glassy Zr₀.₄₁Al₀.₃₁Si₀.₂₈O₁.₃₈₈N₀.₃₀₅ was studied in ML-r²SCAN+rVV10 (remark: a learned potential made the glass), where its average number of nearest neighbors per cation equals 5.0.
ErFeCoSi₂ (I4̄m2) was studied in ML-DFT-r2SCAN, where its Young's modulus equals 258 GPa.
KCuVO₄ (Cmce) (at T = 300 K) was studied in ML-DFT-r2SCAN, where its percentage of the inverse lifetime of heat-carrying phonons due to four-phonon collisions equals 19.
Within ML-r²SCAN+rVV10, MgTi₄N₅ (C2/m) is found to have a cell volume per atom of 9.5 A^3/atom.
Within ML-DFT-r2SCAN, Ta3Ni15Ir4Rh2 (P4/mmm) is found to have a vt of 2.9 km s⁻¹.
Ni₂GaInS₅ (P6₃mc) was studied in ML-r²SCAN+rVV10, where its density equals 4.6 g/cm3.
The neutral V_Zn defect in zinc selenide (F4̄3m) (μ_Zn at the Zn-rich limit) was studied in ML-r²SCAN+rVV10, where its formation energy without structural relaxation equals 4.0 eV.
Within ML-r²SCAN+U, HgCrO(PO₄) (C2/c) is found to have an energy offset ΔE to the next same-spin valence band of 0.01 eV.
La₂Pd₃AuSb₄ (Pc) was studied in ML-DFT-r2SCAN, where its absorption cross section per unit volume of a small sphere in water from 400 to 700 nm equals 16 μm²/μm³.
MgAl₂O₄(100) covered by LiBr(100) was studied in ML-r²SCAN+rVV10, where its minimum atom–atom distance between film and substrate equals 1.8 Å.
SrBaIr2N2 (P-4m2) was studied in ML-DFT-r2SCAN, where its Fermi-level density of states equals 0.31 per eV per atom.
Ba₂MgZrS₅ (Cmc2₁) was studied in ML-r²SCAN+rVV10, where its elastic stiffness C13 equals 31 GPa.